Output of a DFT surrogate for real and hypothetical materials (not calculations):

Cu(001) on CeO2(111) (fluorite structure) was studied in ML-r²SCAN+rVV10 with HSE06 band edges, where its Ec − EF at the interface equals 0.80 eV.

Within ML-r²SCAN+rVV10, glassy Ge17In28Ga12Te43 (remark: a learned potential made the glass) is found to have a Young's modulus (Y) of 34.6 GPa.

Within ML-HSE06, Rh16RuNi7N16 [C2/m] is found to have a predicted E_gap of 0.00 eV.

BaCsPSe4 [P21/m] was studied in ML-r²SCAN+rVV10 (remark: without LO-TO splitting), where its highest optical phonon frequency at Γ equals 439 cm^-1.